# Predictions of a model fitted to DFT (not calculations)

Q: What does ML-r2SCAN meta-GGA give for Sc$_3$Mg$_2$Ni$_3$ (P6$_3$/mcm)?
A: The Drude plasma frequency is 2.80 eV.

Q: What does ML-r2SCAN meta-GGA give for TiTa5Nb6 (Immm)?
A: The Drude plasma frequency is 6.27 eV.

Q: What does ML-r2SCAN meta-GGA give for Nb$_8$Ni (I4/mmm)?
A: The Drude plasma frequency is 4.73 eV.

Task: estimate the ML-r2SCAN meta-GGA result for YCu14Si (Amm2).
Answer: Drude plasma frequency 4.38 eV

Task: estimate the ML-r2SCAN meta-GGA result for Y$_4$Ni$_2$Ge$_5$ (P2/m).
Answer: Drude plasma frequency 3.67 eV

Q: What does ML-r2SCAN meta-GGA give for CaAlPt$_2$Zn$_2$ (P$\bar{3}$m1)?
A: The Drude plasma frequency is 6.07 eV.

Q: What does ML-r2SCAN meta-GGA give for Mg4Be2Fe6W6C3 (R-3m)?
A: The Drude plasma frequency is 1.84 eV.

Task: estimate the ML-r2SCAN meta-GGA result for Ta$_2$Ti$_2$In$_3$P$_{11}$ (R3m).
Answer: Drude plasma frequency 1.96 eV

Task: estimate the ML-r2SCAN meta-GGA result for YbNiIn$_2$ (Cmcm).
Answer: Drude plasma frequency 3.79 eV

Task: estimate the ML-r2SCAN meta-GGA result for HfTi$_2$N$_3$ (Immm).
Answer: Drude plasma frequency 6.92 eV

Q: What does ML-r2SCAN meta-GGA give for NiRh$_2$Cu$_6$ (C2/m)?
A: The Drude plasma frequency is 4.15 eV.

Q: What does ML-r2SCAN meta-GGA give for Fe$_2$VRhP$_2$ (Pmc2$_1$)?
A: The Drude plasma frequency is 1.23 eV.